Estimates, from a fitted model

At ambient conditions the ML-estimated elastic stiffness constant C33 of MgCu9Pd3 is 167 GPa.